Surrogate-model predictions

ML-r²SCAN+rVV10 gives GaP(111)B (F-43m) with a ZrTe(11-20) (P-6m2) overlayer (remark: this method failed a lab check: work of separation) an ideal work of separation of 1.8 J m⁻².

ML-r²SCAN+rVV10 gives SiTe2(0001) (P-3m1) with a Zr5Si3(10-10) (P63/mcm) overlayer an ideal work of separation of 2.77 J m⁻².

ML-r²SCAN+rVV10 gives ZrGe2(021) (Cmcm) with an YB2(10-10) (P6/mmm) overlayer an ideal work of separation of 3.45 J m⁻².

ML-r²SCAN+rVV10 gives R-3 Mo3Te4(01-12) on Pa-3 PdAs2(110) an ideal work of separation of 0.83 J m⁻².

ML-r²SCAN+rVV10 predicts that Ag2F(10-10) (P-3m1) with a RuO2(101) (P42/mnm) overlayer has an ideal work of separation of 1.32 J m⁻².

ML-r²SCAN+rVV10 predicts that YB4(001) (P4/mbm) with a Nb3S4(10-10) (P63/m) overlayer has an ideal work of separation of 2.23 J m⁻².

ML-r²SCAN+rVV10 gives NiF2(100) (P42/mnm) with an Ag(111) (Fm-3m) overlayer (remark: this method failed a lab check: work of separation) an ideal work of separation of 0.55 J m⁻².

ML-r²SCAN+rVV10 gives Cmcm HfTe5(010) on Pnma BaCu2S2(101) (remark: this method failed a lab check: work of separation) an ideal work of separation of 0.67 J m⁻².

ML-r²SCAN+rVV10 gives Ca2Sn(100) (Pnma) with a BaAu2O4(110) (I41/a) overlayer an ideal work of separation of 3.11 J m⁻².

ML-r²SCAN+rVV10 predicts that Au(111) on Ti-ended Ti5Si3(10−11) (Mn5Si3 structure) (remark: this method has passed no lab check, and failed one on pairs that react) has an ideal work of separation of 3.2 J m⁻².

ML-r²SCAN+rVV10 gives Sr2TiO4(110) (I4/mmm) with a Nb2AlC(0001) (P63/mmc) overlayer (remark: this method failed a lab check: work of separation) an ideal work of separation of 1.85 J m⁻².

ML-r²SCAN+rVV10 predicts that Lu(10-10) (P63/mmc) with a ZrSi2(010) (Cmcm) overlayer has an ideal work of separation of 3.56 J m⁻².

ML-r²SCAN+rVV10 gives CuSbS2(001) (Pnma) with a WC(10-10) (P-6m2) overlayer (remark: this method failed a lab check: work of separation) an ideal work of separation of 1.19 J m⁻².

ML-r²SCAN+rVV10 predicts that Nb5B6(010) (Cmmm) with a Ti4O5(100) (I4/m) overlayer has an ideal work of separation of 3.18 J m⁻².

ML-r²SCAN+rVV10 predicts that Fm-3m Ag(110) on Pm-3m ScRh3(110) has an ideal work of separation of 3.54 J m⁻².

ML-r²SCAN+rVV10 gives SrZrO3(010) (Pnma) with a HfGe2(010) (Cmcm) overlayer (remark: this method failed a lab check: work of separation) an ideal work of separation of 1.41 J m⁻².